Estimates for ideal, clean interfaces

With surrogate r2SCAN+rVV10, we obtain for Ir(001)/Ti-terminated Ti5Si3(0001) (remark: this method has passed no lab check, and failed one on pairs that react) a work of separation of 5.37 J/m^2.
With surrogate r2SCAN+rVV10, we obtain for P42/nmc HfO2(001) on R-3m NaYS2(10-14) a work of separation of 0.75 J/m^2.
With surrogate r2SCAN+rVV10, we obtain for Fd-3m ZrMo2(100) on R-3m SrSn2As2(0001) a work of separation of 2.25 J/m^2.
Calculations on the Cmme Pb2OClF(001)/F-43m GaAs(110) interface with surrogate r2SCAN+rVV10 yield a work of separation of 0.7 J/m^2.
With surrogate r2SCAN+rVV10, we obtain for the Pnma Ir3Si4(100)/I-4 ZnAl2Se4(100) interface (remark: this method failed a lab check: work of separation) a work of separation of 1.08 J/m^2.
With surrogate r2SCAN+rVV10, we obtain for the P6_3/mmc Mg(0001)/P6_3/mmc Zr(10-11) interface a work of separation of 2.19 J/m^2.
Calculations on the Pm-3m YbHg(111)/P6_3/mmc Ti(0001) interface with surrogate r2SCAN+rVV10 yield a work of separation of 2.55 J/m^2.
Calculations on Fd-3m ZrW2(111) on Pm-3m KMgF3(100) with surrogate r2SCAN+rVV10 (remark: this method failed a lab check: work of separation) yield a work of separation of 1.03 J/m^2.